Estimates, from a fitted model

For each compound: ML-estimated volume per atom V₀ [Å³ per atom]; ML-estimated formation enthalpy [eV per atom]
Rb2Li4UO6: 14.5 -2.5
PuCl4O12: 15.0 -0.60
PaAg9As4O16: 14.4 -1.2
Co2Pu2Si3: 16.4 -0.66
Ho2Zn(UO4)2(TeO3)2: 14.2 -2.7
NaAuUTe3: 29 -0.8
NpTi2Pb10 (space group No. 63): 27 -0.14
ThMoO: 16.9 -1.9
Ac2AsH2Cl: 22 -1.5
Th3Te13Rh4 (space group No. 223): 27 -0.8
Ca2Pu: 39 -0.04
KLuP2H2UO7: 13.3 -2.7
U3As4C20N4O22: 17.9 -0.9
TlPuCuS3 (space group No. 63): 23 -1.1
KPaMoO5: 15.9 -2.9
UIrF: 16.7 -2.0